Machine-learning estimates, not calculations

Zr at the Si position neighboring Sr at the Si position in HfO₄Si (I4₁/amd) was studied in estimated HSE06 hybrid DFT, where its pairing energy (positive if bound) for (Sr_Si–Zr_Si)× formed from Sr_Si× + Zr_Si× equals 0.49 eV. Within ML-HSE06 hybrid DFT, N on O's site next to Si on O's site in alpha-Al2O3 (R-3c) is found to have a pairing energy (positive if bound) for (N_O–Si_O)′′′ formed from N_O′ + Si_O′′ of -0.27 eV.